Learned estimates of DFT results for materials that may not exist (not simulated directly)

ML-r2SCAN+rVV10 run on amorphous Zr58Mo15Li15Al12 oxynitride with 50% N (remark: a learned potential made the glass) finished: formation energy = -2.33 eV/atom
ML-r2SCAN meta-GGA run on melt-quenched amorphous W-Ni-B (21 at.% Ni and 4 at.% B, balance W) (remark: a learned potential made the glass) finished: formation energy = 0.30 eV/atom
ML-r2SCAN meta-GGA run on melt-quenched amorphous Fe-Ba-Zr (19 at.% Ba and 15 at.% Zr, balance Fe) (remark: a learned potential made the glass) finished: formation energy = 0.17 eV/atom
ML-r2SCAN+rVV10 run on glassy tantalum titanium lanthanum oxide (Ta0.57Ti0.24La0.19O2.19) (remark: a learned potential made the glass) finished: formation energy = -3.26 eV/atom
ML-r2SCAN+rVV10 run on glassy zinc tin gallium oxide (Zn0.53Sn0.33Ga0.14O1.4) (remark: a learned potential made the glass) finished: formation energy = -1.71 eV/atom
ML-r2SCAN+rVV10 run on glassy P-Al-B-O (cation ratio P:Al:B = 81:13:6) (remark: a learned potential made the glass) finished: formation energy = -2.40 eV/atom
ML-r2SCAN+rVV10 run on glassy Ge-Se-Sb-Te (38 at.% Se, 9 at.% Sb and 7 at.% Te, balance Ge) (remark: a learned potential made the glass) finished: formation energy = -0.06 eV/atom
ML-r2SCAN+rVV10 run on glassy Ge-Si-Se-Te (25 at.% Si, 25 at.% Se and 12 at.% Te, balance Ge) (remark: a learned potential made the glass) finished: formation energy = -0.01 eV/atom
ML-r2SCAN+rVV10 run on glassy germanium gallium oxide (Ge0.71Ga0.29O1.855) (remark: a learned potential made the glass) finished: formation energy = -1.76 eV/atom
ML-r2SCAN+rVV10 run on glassy Al18Hf17.6Mg1.9O59.4N3.1 (remark: a learned potential made the glass) finished: formation energy = -3.36 eV/atom
ML-r2SCAN meta-GGA run on melt-quenched amorphous Fe-Ti-Ni (40 at.% Ti and 17 at.% Ni, balance Fe) (remark: a learned potential made the glass) finished: formation energy = -0.06 eV/atom
ML-r2SCAN+rVV10 run on amorphous S63Hf28W9 oxide (remark: a learned potential made the glass) finished: formation energy = -2.34 eV/atom
ML-r2SCAN+rVV10 run on glassy silicon hafnium phosphorus oxide (Si0.75Hf0.17P0.08O2.04) (remark: a learned potential made the glass) finished: formation energy = -3.02 eV/atom
ML-r2SCAN meta-GGA run on melt-quenched amorphous Co-Ta-B-Zr (16 at.% Ta, 14 at.% B and 10 at.% Zr, balance Co) (remark: a learned potential made the glass) finished: formation energy = -0.07 eV/atom
ML-r2SCAN+rVV10 run on glassy lanthanum tin zinc oxide (La0.43Sn0.35Zn0.22O1.565) (remark: a learned potential made the glass) finished: formation energy = -2.58 eV/atom
ML-r2SCAN+rVV10 run on glassy Si28.7B8.6O47.7N15.1 (remark: a learned potential made the glass) finished: formation energy = -2.34 eV/atom